These calculated values have been blurred a little, so none is exact

monoclinic hafnium(IV) oxide (P2$_{1}$/c, no. 14), Ba replacing Hf adjacent to C replacing O by approximate HSE (remark: Ba_Hf–C_O(-2) has rearranged away from the named sites; the host may rearrange around Ba_Hf–C_O(-2)) -> charge-state transition level (+2/-2) referenced to the VBM 3.47 eV
4H-carborundum, Ag interstitial migration, charge state +1 by approximate r²SCAN -> E$_{mig}$ within the (0 0 1) plane 0.12 eV
α-quartz silicon(IV) oxide, vacancy-mediated N diffusion on the O sublattice, charge state +1 by approximate HSE (remark: r2SCAN's barrier changed by -0.33 eV from the smaller supercell to the larger, so it may not be converged in the cell's size; In r2SCAN a form with the empty site further from the guest, or the host further rearranged, lies up to 1.1 eV below the lowest compact form; The r2SCAN search in 72 sites also met a path whose top is at only about 3.4 eV) -> 3D migration barrier 4.14 eV
cubic calcium difluoride, La replacing Ca adjacent to a F self-interstitial by approximate HSE (remark: the host may rearrange around La_Ca–F_i(-1); the host may rearrange around La_Ca–F_i(-2)) -> charge-state transition level (-1/-2) under the CBM 0.39 eV
corundum aluminum(III) oxide, Hf interstitial migration, charge state +2 by approximate r²SCAN -> migration energy barrier along the [0 0 1] direction 2.75 eV
cubic diamond (carbon), substitutional B adjacent to substitutional B by approximate HSE -> charge-state transition level (-1/-2) referenced to the VBM 2.54 eV
argutite (germanium(IV) oxide), O-site vacancy adjacent to a H interstitial defect by approximate HSE -> binding energy (energy released on pairing) for Fermi energy at the valence band edge -0.66 eV
c-elemental silicon, Li interstitial defect adjacent to an O interstitial defect by approximate HSE -> binding energy (energy released on pairing) for neutral defects 0.56 eV
monoclinic gallium sesquioxide, O self-interstitial by approximate HSE -> charge-state transition level (0/-2) referenced to the VBM 3.57 eV
bixbyite scandium sesquioxide, N replacing O adjacent to Zr replacing Sc by approximate HSE -> binding energy (energy released on pairing) for N$_{O}^{-1}$ + Zr$_{Sc}^{-1}$ → (N$_{O}$–Zr$_{Sc}$)$^{-2}$ 0.28 eV
hexagonal gallium mononitride, Zn replacing Ga adjacent to a Ga-site vacancy by approximate HSE (remark: Zn_Ga–v_Ga(+1) can rearrange into a lower defect; the host may rearrange around Zn_Ga–v_Ga(+1); Zn_Ga–v_Ga(0) can rearrange into a lower defect; the host may rearrange around Zn_Ga–v_Ga(0); Zn_Ga–v_Ga can rearrange into a lower defect) -> charge-state transition level (+1/0) referenced to the VBM 0.92 eV
wurtzite AlN (P63mc), Ge on Al's site next to Ge on Al's site by approximate HSE -> charge-state transition level (+2/0) under the CBM 1.85 eV
cubic yttrium sesquioxide, Si replacing Y adjacent to an O-site vacancy by approximate HSE (remark: some electrons of Si_Y(-2) may be the host's own) -> binding energy (energy released on pairing) for Si$_{Y}^{-2}$ + V$_{O}^{-1}$ → (Si$_{Y}$–V$_{O}$)$^{-3}$ 1.65 eV
zinc-blende GaAs (F-43m), Ga on As's site next to Mg on Ga's site by approximate HSE -> charge-state transition level (-1/-2) referenced to the VBM 1.34 eV
zircon-type hafnium(IV) silicate, Al replacing Si adjacent to Ti replacing Hf by approximate HSE -> charge-state transition level (-1/-2) referenced to the VBM 4.14 eV
monoclinic zirconium(IV) oxide (P2$_{1}$/c, no. 14), Sr replacing Zr adjacent to Y replacing Zr by approximate HSE (remark: the host may rearrange around Sr_Zr–Y_Zr(0); the host may rearrange around Sr_Zr(0)) -> binding energy (energy released on pairing) for neutral defects 0.65 eV
h-boron nitride (P6$_{3}$/mmc, no. 194), B on the N site adjacent to Si replacing B by approximate HSE -> charge-state transition level (0/-1) under the CBM 2.37 eV
bixbyite diindium trioxide, vacancy-mediated Si diffusion on the In sublattice, charge state -2 by approximate HSE -> 3D migration barrier 2.18 eV
zincblende gallium(III) antimonide, Be replacing Ga adjacent to Te replacing Sb by approximate HSE -> binding energy (energy released on pairing) for neutral defects 1.02 eV
orthorhombic disilicon dinitride oxide, Cr interstitial migration, charge state +1, unpaired electrons: 5 by approximate HSE -> migration energy barrier along the [0 0 1] direction 0.74 eV
HfZrO4 (Pc), Ti on Hf's site next to Y on Hf's site, an ordered alloy by approximate HSE (remark: the host may rearrange around Ti_Hf–Y_Hf(+1)) -> charge-state transition level (+1/0) referenced to the VBM 0.68 eV
hexagonal lanthanum sesquioxide (P-3m1, no. 164), Y replacing La adjacent to Y replacing La by approximate HSE -> charge-state transition level (+1/0) referenced to the VBM 0.08 eV
cubic indium monophosphide (F-43m, no. 216), O replacing P adjacent to a P-site vacancy by approximate HSE (remark: the host may rearrange around O_P–v_P(0)) -> binding energy (energy released on pairing) for O$_{P}^{+1}$ + V$_{P}^{-1}$ → (O$_{P}$–V$_{P}$)$^{0}$ 1.12 eV
monoclinic indium gallium zinc oxide (P2/m, no. 10), Mg replacing Zn adjacent to an O self-interstitial, modeled as an ordered alloy by approximate HSE -> binding energy (energy released on pairing) for Mg$_{Zn}^{0}$ + O$_{i}^{0}$ → (Mg$_{Zn}$–O$_{i}$)$^{0}$ 0.37 eV